Estimates from a network trained on simulations for real and hypothetical materials (not simulated directly).

Compound & Theory & Remark & Result \\
\hline
In0.5Al0.3125Ga0.1875As/AlSb interface, (001) orientation, at the in-plane lattice constant of InP & ML-HSE06 + SOC & this method failed a lab check & conduction band offset E_c(AlSb) − E_c(In0.5Al0.3125Ga0.1875As) 0.57 eV \\
AlGaP (Al fraction 0.5625)/In0.4375Al0.4375Ga0.125P interface, (001) orientation, at the in-plane lattice constant of InP & ML-HSE06 + SOC & this method failed a lab check & conduction band offset E_c(In0.4375Al0.4375Ga0.125P) − E_c(Al0.5625Ga0.4375P) 0.23 eV \\
GaSb/Cd0.0625Mg0.9375S0.8125Se0.1875 interface, (001) orientation, at the in-plane lattice constant of GaAs & ML-HSE06 + SOC & this method failed a lab check & conduction band offset E_c(Cd0.0625Mg0.9375S0.8125Se0.1875) − E_c(GaSb) 0.23 eV \\
SiGe (Ge fraction 0.21875)/Al0.8125Ga0.1875As0.875P0.125 interface, (110) orientation, at the in-plane lattice constant of GaAs & ML-HSE06 + SOC & this method failed a lab check & conduction band offset E_c(Al0.8125Ga0.1875As0.875P0.125) − E_c(Si0.78125Ge0.21875) 0.40 eV \\
InGaSb (In fraction 0.9375)/InAlSb (In fraction 0.9375) interface, (001) orientation, at the in-plane lattice constant of In0.8125Ga0.1875Sb & ML-HSE06 + SOC & this method failed a lab check & conduction band offset E_c(In0.9375Al0.0625Sb) − E_c(In0.9375Ga0.0625Sb) 0.10 eV \\
GaAsSb (Sb fraction 0.125)/Si0.71875Ge0.15625Sn0.125 interface, (001) orientation, at the in-plane lattice constant of GaAs & ML-HSE06 + SOC & this method failed a lab check & conduction band offset E_c(Si0.71875Ge0.15625Sn0.125) − E_c(GaAs0.875Sb0.125) -0.18 eV \\
MgSe/ZnSTe (Te fraction 0.8125) interface, (110) orientation, at the in-plane lattice constant of ZnSe0.5Te0.5 & ML-HSE06 + SOC & this method failed a lab check & conduction band offset E_c(ZnS0.1875Te0.8125) − E_c(MgSe) 0.05 eV \\
AlGaP (Al fraction 0.75)/GaAsP (P fraction 0.75) interface, (110) orientation, at the in-plane lattice constant of Al0.9375Ga0.0625P & ML-HSE06 + SOC & this method failed a lab check & conduction band offset E_c(GaAs0.25P0.75) − E_c(Al0.75Ga0.25P) 0.43 eV \\
AlGaAs (Al fraction 0.4375)/GaAsP (P fraction 0.5625) interface, (001) orientation, at the in-plane lattice constant of GaAs & ML-HSE06 + SOC & this method failed a lab check & conduction band offset E_c(GaAs0.4375P0.5625) − E_c(Al0.4375Ga0.5625As) -0.11 eV \\
ZnCdSe (Zn fraction 0.3125)/AlPSb (Sb fraction 0.5) interface, (001) orientation, at the in-plane lattice constant of GaAs & ML-HSE06 + SOC & this method failed a lab check & conduction band offset E_c(AlP0.5Sb0.5) − E_c(Zn0.3125Cd0.6875Se) 0.57 eV \\
In0.4375Al0.5625As0.6875Sb0.3125/In0.9375Al0.0625As0.5P0.5 interface, (001) orientation, at the in-plane lattice constant of In0.4375Al0.5625Sb & ML-HSE06 + SOC & this method failed a lab check & conduction band offset E_c(In0.9375Al0.0625As0.5P0.5) − E_c(In0.4375Al0.5625As0.6875Sb0.3125) -0.44 eV \\
InAlSb (In fraction 0.0625)/GaSb interface, (110) orientation, at the in-plane lattice constant of InAs & ML-HSE06 + SOC & this method failed a lab check & conduction band offset E_c(GaSb) − E_c(In0.0625Al0.9375Sb) -0.30 eV \\
AlGaN (Al fraction 0.125)/Mg0.125Cd0.0625Zn0.8125O interface, (10−10) orientation, at the in-plane lattice constant of GaN & ML-HSE06 + SOC & this method failed a lab check & conduction band offset E_c(Mg0.125Cd0.0625Zn0.8125O) − E_c(Al0.125Ga0.875N) -0.49 eV \\
AlAsP (P fraction 0.3125)/MgS interface, (001) orientation, at the in-plane lattice constant of GaAs & ML-HSE06 + SOC & this method failed a lab check & conduction band offset E_c(MgS) − E_c(AlAs0.6875P0.3125) 0.37 eV \\
GaAsP (P fraction 0.0625)/Zn0.75Mg0.25S0.375Se0.625 interface, (001) orientation, at the in-plane lattice constant of GaAs & ML-HSE06 + SOC & this method failed a lab check & conduction band offset E_c(Zn0.75Mg0.25S0.375Se0.625) − E_c(GaAs0.9375P0.0625) 0.14 eV \\
ZnSe/InAlAs (In fraction 0.125) interface, (110) orientation, at the in-plane lattice constant of GaAs & ML-HSE06 + SOC & this method failed a lab check & conduction band offset E_c(In0.125Al0.875As) − E_c(ZnSe) 0.14 eV \\
Al0.25Ga0.75As0.375P0.625/ZnMgSe (Zn fraction 0.875) interface, (001) orientation, at the in-plane lattice constant of GaAs & ML-HSE06 + SOC & this method failed a lab check & conduction band offset E_c(Zn0.875Mg0.125Se) − E_c(Al0.25Ga0.75As0.375P0.625) -0.12 eV \\
In0.75Ga0.25As0.375P0.625/AlAs0.4375Sb0.5625 on GaAs(001) & ML-HSE06 + SOC & this method failed a lab check & conduction band offset E_c(AlAs0.4375Sb0.5625) − E_c(In0.75Ga0.25As0.375P0.625) 0.29 eV \\
In0.3125Al0.4375Ga0.25N/ZnO on AlN(0001) & ML-HSE06 + SOC & this method failed a lab check & conduction band offset E_c(ZnO) − E_c(In0.3125Al0.4375Ga0.25N) 0.05 eV \\
CdMgSe (Cd fraction 0.1875)/Al0.4375Ga0.5625As0.5Sb0.5 interface, (001) orientation, at the in-plane lattice constant of InP & ML-HSE06 + SOC & this method failed a lab check & conduction band offset E_c(Al0.4375Ga0.5625As0.5Sb0.5) − E_c(Cd0.1875Mg0.8125Se) 0.24 eV \\
CdTe/Zn0.5Cd0.3125Mg0.1875Te interface, (001) orientation, at the in-plane lattice constant of CdTe & ML-HSE06 + SOC & this method failed a lab check & conduction band offset E_c(Zn0.5Cd0.3125Mg0.1875Te) − E_c(CdTe) 0.33 eV \\
GaAsSb (Sb fraction 0.25)/In0.4375Ga0.5625As0.5625P0.4375 interface, (001) orientation, at the in-plane lattice constant of InP & ML-HSE06 + SOC & this method failed a lab check & conduction band offset E_c(In0.4375Ga0.5625As0.5625P0.4375) − E_c(GaAs0.75Sb0.25) -0.02 eV \\
MgS0.25Se0.75/In0.25Ga0.75As0.75Sb0.25 on In0.3125Ga0.6875As(001) & ML-HSE06 + SOC & this method failed a lab check & conduction band offset E_c(In0.25Ga0.75As0.75Sb0.25) − E_c(MgS0.25Se0.75) -0.73 eV \\
In0.125Ga0.875As0.875Sb0.125/GaAsP (P fraction 0.875) interface, (110) orientation, at the in-plane lattice constant of AlP0.875Sb0.125 & ML-HSE06 + SOC & this method failed a lab check & conduction band offset E_c(GaAs0.125P0.875) − E_c(In0.125Ga0.875As0.875Sb0.125) 0.34 eV \\
In0.125Ga0.875As0.625P0.375/AlAs0.875P0.125 on GaAs(110) & ML-HSE06 + SOC & this method failed a lab check & conduction band offset E_c(AlAs0.875P0.125) − E_c(In0.125Ga0.875As0.625P0.375) 0.02 eV \\
InGaAs (In fraction 0.5625)/InAsP (P fraction 0.25) interface, (001) orientation, at the in-plane lattice constant of InP & ML-HSE06 + SOC & this method failed a lab check & conduction band offset E_c(InAs0.75P0.25) − E_c(In0.5625Ga0.4375As) -0.03 eV \\
ZnCdTe (Zn fraction 0.1875)/Zn0.1875Cd0.8125Se0.25Te0.75 interface, (001) orientation, at the in-plane lattice constant of In0.25Al0.75Sb & ML-HSE06 + SOC & this method failed a lab check & conduction band offset E_c(Zn0.1875Cd0.8125Se0.25Te0.75) − E_c(Zn0.1875Cd0.8125Te) -0.27 eV \\
CdS0.375Se0.5625Te0.0625/ZnMgTe (Zn fraction 0.5625) interface, (001) orientation, at the in-plane lattice constant of ZnTe & ML-HSE06 + SOC & this method failed a lab check & conduction band offset E_c(Zn0.5625Mg0.4375Te) − E_c(CdS0.375Se0.5625Te0.0625) 1.48 eV \\
HgZnTe (Hg fraction 0.4375)/Hg0.125Mg0.875Se0.375Te0.625 interface, (001) orientation, at the in-plane lattice constant of Zn0.8125Mg0.1875Te & ML-HSE06 + SOC & this method failed a lab check & conduction band offset E_c(Hg0.125Mg0.875Se0.375Te0.625) − E_c(Hg0.4375Zn0.5625Te) 0.47 eV \\
ZnO/AlGaN (Al fraction 0.75) interface, (10−10) orientation, at the in-plane lattice constant of GaN & ML-HSE06 + SOC & this method failed a lab check & conduction band offset E_c(Al0.75Ga0.25N) − E_c(ZnO) 1.16 eV \\
ZnSe/In0.25Al0.75As0.6875Sb0.3125 on In0.25Al0.75As(001) & ML-HSE06 + SOC & this method failed a lab check & conduction band offset E_c(In0.25Al0.75As0.6875Sb0.3125) − E_c(ZnSe) 0.37 eV \\
InGaAs (In fraction 0.75)/In0.375Al0.5Ga0.125As interface, (001) orientation, at the in-plane lattice constant of GaAs & ML-HSE06 + SOC & this method failed a lab check & conduction band offset E_c(In0.375Al0.5Ga0.125As) − E_c(In0.75Ga0.25As) 0.70 eV \\